Estimated by a model fitted to DFT

ML-estimated HSE06 gives B on Ge's site next to Ti on Ge's site in rutile GeO2 (remark: shallow levels aren't counted) a +1/0 ionization level above the VBM of 0.15 eV.
estimated HSE06 gives the Re_Ga-V_Ga pair in wurtzite GaN (P63mc) a neutral complex dissociation energy of 3.94 eV.
ML-estimated HSE06 predicts that the Nb_Hf-Na_i complex in monoclinic HfO2 (P21/c) has a complex binding energy with E_F at the conduction band's bottom of 0.23 eV.
estimated HSE06 gives the 1NN complex of Al occupying one Si site with an extra N atom between lattice sites in low quartz (SiO2) a binding energy (Fermi level at the valence band's top) of 1.77 eV.